Within ML-r²SCANh, monoclinic CdCsGaOS$_3$Sb$_2$ (P2$_1$) is found to have a high-frequency dielectric constant of 4.81.

cubic Cd$_2$Mg$_7$S$_7$Se$_2$ (F-43m) was studied in ML-r²SCAN+rVV10 (remark: without LO-TO splitting), where its highest-frequency Γ mode without LO–TO splitting equals 366 cm⁻¹.

orthorhombic CuLa$_2$S$_5$Sc (Pnma) was studied in ML-r²SCAN, where its estimated energy gap equals 1.02 eV.

non-crystalline Sb$_{0.57}$Te$_{0.39}$Ge$_{0.04}$ was studied in ML-r²SCAN+rVV10 (remark: a learned potential made the glass), where its per-atom formation energy equals 0.06 eV/atom.

The (010) surface of Zr2ScMnNi2Sn5 (C2/c) was studied in ML-r²SCAN, where its specific surface energy equals 1.20 J m-2.

the Pt(111)/V$_2$O$_5$(001) interface was studied in ML-r²SCAN+rVV10 (remark: this method failed a lab check), where its ideal work of separation equals 0.60 J m-2.

Within ML-r²SCAN, a (112) slab of monoclinic Ba$_6$NiPt$_2$ (C2/m) is found to have a work function Φ of 2.35 eV.

Within ML-r²SCAN+rVV10, the (10-11) surface of RbGaO2 (R-3m) is found to have a specific surface energy of 0.56 J m-2.

Within ML-r²SCAN+D4, a (110) slab of tetragonal Pt$_3$W (I4/mmm) is found to have a specific surface energy of 2.54 J m-2.

tetragonal TlAlF$_4$ (thallium tetrafluoroaluminate) (P4/mmm) was studied in ML-r²SCAN, where its m$_h$ equals 1.79 m_0.

a RuAl(100) [Pm-3m] contact on CaMg$_2$Bi$_2$(10-11) [P-3m1] was studied in ML-r²SCAN+rVV10 with HSE06 band edges (remark: this method failed a lab check), where its E$_c$ − E$_F$ at the interface equals 0.38 eV.

H in an interstitial position in tetragonal AgCu$_2$TaTe$_4$ (P-42m) was studied in an ML model of the study of a defect (r²SCAN, against HSE06's band edges) (remark: further charges may be stable), where its ΔH$_f$ of the defect at E$_F$ = E$_{VBM}$ + E$_g$/2 in its most favorable growth limit equals 1.84 eV.

tetragonal Co$_3$Cr$_4$GaRb$_6$S$_{15}$ (P4$_2$/m) was studied in ML-r²SCAN+rVV10, where its m$_h$ equals 9.3 m_0.

triclinic Ba$_2$FeHNb$_4$O$_{14}$ (P1) was studied in ML-r²SCAN+U, where its m$_h$ equals 7.3 m_0.

the RuAl(110)/ZnO(10−10) interface was studied in ML-r²SCAN+rVV10 with HSE06 band edges, where its E$_c$ − E$_F$ at the interface equals -0.01 eV.

the Pd$_3$Te$_2$(010) [Cmcm]/Mg$_2$Ge(111) [Fm-3m] interface was studied in ML-r²SCAN+rVV10 (remark: this method failed a lab check), where its ideal work of separation equals 1.59 J m-2.

Within ML-HSE06 + SOC, the interface of GaAs with Ga$_{0.4375}$In$_{0.5625}$P, pseudomorphic on GaSb(110) (remark: this method failed a lab check) is found to have a conduction band offset of In$_{0.5625}$Ga$_{0.4375}$P with respect to GaAs of 0.30 eV.

Within ML-r²SCAN, an isolated Si impurity in hexagonal Sc (scandium) (P6/mmm) is found to have an impurity solution energy relative to its pure element of -1.41 eV.

A (011) slab of triclinic Al$_2$Ca$_3$In$_4$Se$_{12}$ (P1) was studied in ML-r²SCAN+rVV10, where its specific surface energy equals 0.51 J m-2.

Within ML-r²SCAN with HSE06's shift, non-crystalline silicon calcium aluminum oxynitride (Si$_{0.78}$Ca$_{0.11}$Al$_{0.11}$O$_{0.995}$N$_{0.56}$) (remark: a learned potential made the glass; this method failed a lab check) is found to have an estimated E$_g$ (Tauc) of 5.42 eV.

rhombohedral Au$_3$FP$_2$Rb$_2$ (R-3m) was studied in ML-r²SCAN+rVV10, where its estimated energy gap equals 1.06 eV.

La3Y3Sb2Te3S (R-3m) was studied in ML-r²SCAN, where its estimated energy gap equals 0.00 eV.

trigonal Sm$_2$O$_2$S (samarium oxysulfide) (P-3m1) was studied in ML-HSE06, where its high-frequency dielectric constant equals 4.60.

Within ML-r²SCAN with HSE06 band edges, c-BN(001) covered by ZrAs (remark: this method failed a lab check) is found to have an E$_c$ − E$_F$ at the interface of 3.35 eV.